ML-r2SCAN meta-GGA predicts that a neutral Ga vacancy in Zr9Ga4O3 (space group P63/mmc) (Ga-rich) has an E_f of 3.22 eV.

ML-HSE06 + spin-orbit coupling predicts that the InₓGa₁₋ₓAs (x = 0.75)–InₓAl₁₋ₓAs (x = 0.125) heterointerface, pseudomorphic on InAs(001) (remark: this method failed a lab check) has a conduction-band edge of In₀.₁₂₅Al₀.₈₇₅As above that of In₀.₇₅Ga₀.₂₅As of 0.88 eV.

ML-r2SCAN+rVV10 predicts that dilute-limit Co incorporation in Bi (space group R3̄m, #166) has a dissolution energy from the elemental solute of 2.28 eV.

ML-r2SCAN meta-GGA gives BeB2S4 (space group I-4) (at 300 K) a monoisotopic lattice thermal conductivity of 56 W m⁻¹ K⁻¹.

ML-r2SCAN+rVV10 predicts that Zr(0001) in contact with NiGe(111) (remark: this method failed a lab check) has an ideal work of separation of 3.75 J m-2.

ML-HSE06 + spin-orbit coupling predicts that In0.5625Ga0.4375P/GaAs on In0.1875Al0.8125P(001) (remark: this method failed a lab check) has a valence-band edge of In₀.₅₆₂₅Ga₀.₄₃₇₅P above that of GaAs of -0.46 eV.

ML-r2SCAN+rVV10 with HSE06 band edges gives a sulfur interstitial in BaSeS₃ (space group Pnma, #62) (remark: further charges may be stable) a trap level E_t − E_v (0/-) of 1.88 eV.

ML-r2SCAN meta-GGA gives FePdSn3 (space group R3m) a predicted band gap of 0.00 eV.

ML-r2SCAN meta-GGA gives SrTeP₄O₁₃ (space group P1̄, #2) an effective mass of electrons of 3.5 m_0.

ML-r2SCAN+rVV10 gives a-Ti-Si-O (cation ratio Ti:Si = 84:16) (remark: a learned potential made the glass) a Young modulus of 108 GPa.

ML-r2SCAN+rVV10 with HSE06 band edges predicts that the hexagonal BN(0001)/SrSi₆N₈(010) interface has a valence-band edge of BN above that of SrSi₆N₈ of 0.26 eV.

ML-r2SCAN meta-GGA predicts that Zn3Sn2Ir5Ru10 (space group P4/mmm) has a modulus of rigidity (G) of 128 GPa.